Estimated by a model fitted to DFT

ML-HSE06 predicts that the first-neighbour pair formed by B substituting for Sn and a vacancy on the O sublattice in rutile SnO2 has a binding energy (positive if they attract) (B_Sn(0) + v_O(+2) → B_Sn–v_O(+2)) of 1.6 eV.

ML-predicted HSE06 gives a complex of a C_Hf substitution and tantalum on the hafnium site in polar orthorhombic HfO2 a binding energy for all-neutral constituents of 1 eV.

ML-predicted HSE06 gives a Cu atom occupying a Ge site paired with a C interstitial in zinc-blende SiGe [F-43m] (an ordered alloy) a complex binding energy for total charge -2 of 1.13 eV.

ML-estimated HSE06 gives Li at a site normally held by In with the N-on-P substitution as its nearest neighbour in zinc-blende InP a pair binding energy (Li_In(-2) + N_P(0) → Li_In–N_P(-2)) of 0.32 eV.

ML-predicted HSE06 gives a complex of K in place of one Ge atom and a Cl interstitial in quartz-type GeO2 a binding energy (positive if they attract) (K_Ge(-3) + Cl_i(+1) → K_Ge–Cl_i(-2)) of 3.58 eV.

ML-predicted HSE06 predicts that the nearest-neighbour configuration of an interstitial Cd atom and the Ge_Cd substitutional defect in zinc-blende CdTe has a complex binding energy with E_F at the valence band's top of -1.09 eV.

ML-HSE06 gives the 1NN complex of one P atom in place of a host C atom with the Te-on-C substitution in diamond a binding energy at E_F = the valence band's top of -3.57 eV.

surrogate HSE06 predicts that scandium in place of one carbon atom beside a fluorine atom occupying a carbon site in 4H-SiC has an energy lowering upon pairing, F_C(0) + Sc_C(-1) → F_C–Sc_C(-1) of 1.94 eV.

surrogate HSE06 predicts that Cl on the N sublattice and one Be atom in place of a host Ga atom on neighbouring sites in wurtzite GaN has a binding energy for E_F pinned at the valence band's top of 1.58 eV.

ML-predicted HSE06 predicts that Al on Si's site next to Zr on Si's site in β-Si3N4 has a binding energy (positive if they attract) (Al_Si(-1) + Zr_Si(-1) → Al_Si–Zr_Si(-2)) of -0.58 eV.

estimated HSE06 gives the V_O-Fe_i pair in θ-Al2O3 [C2/m] a binding energy (positive if they attract) (v_O(0) + Fe_i(0) → v_O–Fe_i(0)) of 0.9 eV.

ML-HSE06 predicts that B in place of one Al atom next to a Te_As substitution in zinc-blende AlAs has a binding energy for E_F pinned at the valence band's top of 0.11 eV.

surrogate DFT-HSE06 gives a sodium interstitial paired with a vanadium interstitial in zinc-blende BN an E_bind (EF = Ev + Eg/2, positive if bound) of -0.28 eV.

ML-HSE06 predicts that the nearest-neighbour pair of the W-on-In substitution and a single Nb atom replacing Zn in crystalline InGaZnO4, with Ga and Zn ordered in rows has a binding energy when E_F lies at the conduction band's bottom of -0.15 eV.

ML-predicted HSE06 predicts that Lu occupying one Si site paired with the Li_i defect at nearest-neighbour distance in alpha-quartz SiO2 has a binding energy of the +1 complex of 0.64 eV.

ML-predicted HSE06 gives a fluorine atom occupying a selenium site next to indium replacing a tungsten atom in 2H-WSe2 [P63/mmc] a stabilization energy of the pair in F_Se(+1) + In_W(-1) → F_Se–In_W(0) of 1.3 eV.

ML-estimated HSE06 gives a complex of Be at a site normally held by Sc and the Re_Sc substitutional defect at nearest-neighbour separation in bixbyite Sc2O3 a Fermi-level-dependent binding energy at mid-gap of 0.92 eV.

estimated HSE06 predicts that a single Ta atom replacing Mo and an interstitial Be atom on neighbouring sites in 2H-MoS2 has a binding energy (positive if they attract) (between neutral defects) of 1.64 eV.

estimated HSE06 gives Si substituting for Zn next to a Sr atom occupying a Zn site in zinc-blende ZnS a binding energy of the complex formed via Si_Zn(0) + Sr_Zn(0) → Si_Zn–Sr_Zn(0) of 0.36 eV.

surrogate HSE06 predicts that titanium at a gallium site beside strontium on the gallium site in monoclinic Ga2O3 has a binding energy (attraction positive) for Sr_Ga(-1) + Ti_Ga(+1) → Sr_Ga–Ti_Ga(0) of 0.67 eV.

ML-estimated HSE06 predicts that the C-on-O substitution with one F atom in place of a host O atom as its nearest neighbour in anatase TiO2 [I41/amd] has an energy gain upon C_O(+6) + F_O(+1) → C_O–F_O(+7) of -0.64 eV.

surrogate HSE06 gives a complex of interstitial Fe and interstitial O in Si-I a binding energy with pair and constituents neutral of 0.43 eV.

ML-estimated HSE06 predicts that a nearest-neighbor pair of a Mn_i interstitial and Be on the In site in In0.5Ga0.5As, with In and Ga in alternate (001) planes (the real alloy is mostly random) has a binding energy (positive if they attract) (between neutral defects) of 1.17 eV.

surrogate HSE06 gives the Cl_i-H_i complex in wurtzite AlN [P63mc] a reaction energy gain for Cl_i(-1) + H_i(+1) → Cl_i–H_i(0) of 1.77 eV.

ML-HSE06 gives the 1NN complex of Sb on the Ga sublattice with La on the Ga sublattice in zinc-blende GaP an association energy for La_Ga(0) + Sb_Ga(+2) → La_Ga–Sb_Ga(+2) of 0.06 eV.

ML-predicted HSE06 gives the nearest-neighbour configuration of Cu on the Hf sublattice and the Re_Hf substitutional defect in HfSiO4 [I41/amd] a pair binding energy at total charge 0 of 1.62 eV.

ML-HSE06 predicts that Nb substituting for Zn immediately neighbouring In on the Zn sublattice in wurtzite ZnO [P63mc] has a complex binding energy, In_Zn(+1) + Nb_Zn(+3) → In_Zn–Nb_Zn(+4) of -1.28 eV.

ML-estimated HSE06 gives Te at a Se site next to a Se vacancy in cubic ZnSe an equilibrium binding energy at the conduction band's bottom of 0.35 eV.

ML-estimated HSE06 predicts that a Sn atom occupying a Ge site paired with an extra, interstitial Be atom in germanium has a binding energy (positive if they attract) (Sn_Ge(0) + Be_i(0) → Sn_Ge–Be_i(0)) of 0.16 eV.

surrogate HSE06 predicts that the F_As-N_i complex in zinc-blende GaAs [F-43m] has a defect-pair binding energy for F_As(+1) + N_i(-1) → F_As–N_i(0) of 1.96 eV.

ML-estimated HSE06 predicts that the Fe interstitial in the first coordination shell of Y on the Zr sublattice in monoclinic ZrO2 has a binding energy (positive if they attract) (between neutral defects) of 3.63 eV.

estimated HSE06 gives the 1NN complex of a single Ti atom replacing Si with Lu occupying one Si site in orthorhombic Si2N2O a binding energy associated with Lu_Si(-1) + Ti_Si(-1) → Lu_Si–Ti_Si(-2) of -0.48 eV.